Estimates for ideal, clean interfaces

Crystal; Method; Remark; Result
tetragonal KAgO (101) on an orthorhombic BiNbO4 (010) substrate; ML-estimated r2SCAN+rVV10; -; work of separation (WoS) 0.78 J m⁻²
A15 Nb3Te (110) on a cubic CdS (110) substrate; ML-estimated r2SCAN+rVV10; this method failed a lab check: work of separation; work of separation (WoS) 2.42 J m⁻²
orthorhombic PtGe2 (110) on a t-ZrO2 (001) substrate; ML-estimated r2SCAN+rVV10; this method failed a lab check: work of separation; work of separation (WoS) 0.55 J m⁻²
L12 ScRh3 (110) on a cubic MgSe2 (100) substrate; ML-estimated r2SCAN+rVV10; this method failed a lab check: work of separation; work of separation (WoS) 2.52 J m⁻²
tetragonal Nb5Ge3 (110) on a hexagonal NbN (10-10) substrate; ML-estimated r2SCAN+rVV10; -; work of separation (WoS) 3.11 J m⁻²
monoclinic Nb2Se3 (10-1) on a tetragonal WB (001) substrate; ML-estimated r2SCAN+rVV10; -; work of separation (WoS) 1.06 J m⁻²
Im-3m K(100) on Fm-3m ZrB12(100); ML-estimated r2SCAN+rVV10; -; work of separation (WoS) 1.48 J m⁻²
4H SiC (0001)A on a cubic KCl (100) substrate; ML-estimated r2SCAN+rVV10; -; work of separation (WoS) 0.31 J m⁻²
CdI2-type PdTe2 (0001) on a rhombohedral RbLuS2 (0001) substrate; ML-estimated r2SCAN+rVV10; this method failed a lab check: work of separation; work of separation (WoS) 0.33 J m⁻²
Fm-3m PaAs(100) on P-3m1 La2O3(0001); ML-estimated r2SCAN+rVV10; this method failed a lab check: work of separation; work of separation (WoS) 1.58 J m⁻²
Fm-3m TiC(100) on P63/mmc ZrNi3(10-11); ML-estimated r2SCAN+rVV10; -; work of separation (WoS) 3.84 J m⁻²
hexagonal Mn5Ge3 (10-10) on an orthorhombic Nb2C (100) substrate; ML-estimated r2SCAN+rVV10; -; work of separation (WoS) 3.12 J m⁻²
β-Ta2N (0001) on a L12 TmIn3 (110) substrate; ML-estimated r2SCAN+rVV10; -; work of separation (WoS) 3.15 J m⁻²
TiN (001)/Mg-terminated KMgF3 (001) interface; ML-estimated r2SCAN+rVV10; this method failed a lab check: a work of adhesion's change between two substrates; interfacial cleavage energy 0.58 J m⁻²
In(101) on CoSi(110) (FeSi structure); ML-estimated r2SCAN+rVV10; this method has passed no lab check, and failed one on pairs that react; interfacial cleavage energy 1.6 J m⁻²
Al (001)/4H-structured SiC (10−10) interface; ML-estimated r2SCAN+rVV10; this method failed its lab check; interfacial cleavage energy 2.95 J m⁻²